ML estimates for real and hypothetical materials.

crystal	theory	remark	valence offset (film less substrate) [eV]
cubic Co₃O₄(110)/orthorhombic Bi₂GeO₅(110) interface	ML-r2SCAN+rVV10 with HSE06 band edges	-	0.46
Fm-3m CaO(100) on Immm Na2PtO2(010), fit 2	ML-r2SCAN+rVV10 with HSE06 band edges	-	-0.90
cubic ZnGa₂O₄(110)/orthorhombic CaSc₂O₄(100) interface, fit 2	ML-r2SCAN+rVV10 with HSE06 band edges	-	-1.08
P63/mmc MoTe2(0001) on R-3m RbSmO2(10-14)	ML-r2SCAN+rVV10 with HSE06 band edges	4f levels left out	0.28
monoclinic Pb₂O₃(100)/tetragonal CuBSe₂(101) interface	ML-r2SCAN+rVV10 with HSE06 band edges	-	-1.15
P42/mnm TiO2(110) on P4/nmm BiOF(001), fit 2	ML-r2SCAN+rVV10 with HSE06 band edges	-	0.55
tetragonal Rb₂HgO₂(001)/cubic BAs(111)B interface	ML-r2SCAN+rVV10 with HSE06 band edges	-	-0.72
orthorhombic FeAs₂(010)/orthorhombic Na₃AgO₂(001) interface	ML-r2SCAN+rVV10 with HSE06 band edges	-	-0.43
trigonal Ge₂Sb₂Te₅(0001)/orthorhombic BiGaO₃(100) interface, fit 3	ML-r2SCAN+rVV10 with HSE06 band edges	-	1.73
cubic BaSnO₃(100)/cubic InP(110) interface, fit 2	ML-r2SCAN+rVV10 with HSE06 band edges	-	-1.89
Pn-3m Cu2O(111) on P-4m2 InGaP2(100) [zincblende (110)]	ML-r2SCAN+rVV10 with HSE06 band edges	-	-0.14
tetragonal Ga₂AsP(001) [zincblende (100)]/tetragonal SrMoO₄(001) interface	ML-r2SCAN+rVV10 with HSE06 band edges	-	4.40
tetragonal SrWO₄(001)/tetragonal Ba₃TiS₅(001) interface	ML-r2SCAN+rVV10 with HSE06 band edges	-	-3.57
rhombohedral RbDyO₂(101̄4)/hexagonal MoTe₂(0001) interface	ML-r2SCAN+rVV10 with HSE06 band edges	4f levels left out	-0.31
orthorhombic Ca₂Si(011)/cubic ZnS(110) interface, fit 2	ML-r2SCAN+rVV10 with HSE06 band edges	-	2.08
P42/nmc Zn3P2(100) on Fd-3m Ge(110), fit 3	ML-r2SCAN+rVV10 with HSE06 band edges	-	-0.53
monoclinic NiWO₄(120)/rhombohedral Bi₂Te₂S(0001) interface	ML-r2SCAN+rVV10 with HSE06 band edges	-	-2.17
rhombohedral Ga₂O₃(0001)/GaSe(0001) [P6̄m2] interface	ML-r2SCAN+rVV10 with HSE06 band edges	-	-1.68
cubic SrSe(100)/cubic SiC₂N₄(100) interface	ML-r2SCAN+rVV10 with HSE06 band edges	-	1.23
orthorhombic Rb₂P₃(001)/orthorhombic Ca₂Ge(100) interface	ML-r2SCAN+rVV10 with HSE06 band edges	-	-1.09
rhombohedral SrCN₂(011̄2)/orthorhombic InS(101) interface	ML-r2SCAN+rVV10 with HSE06 band edges	-	-1.04
rhombohedral CdCN₂(011̄2)/cubic SrF₂(110) interface	ML-r2SCAN+rVV10 with HSE06 band edges	-	3.98
hexagonal ScAl₃C₃(0001)/tetragonal SnO₂(100) interface	ML-r2SCAN+rVV10 with HSE06 band edges	-	3.59
orthorhombic PbZrO₃(001)/cubic BeS(100) interface	ML-r2SCAN+rVV10 with HSE06 band edges	-	-0.91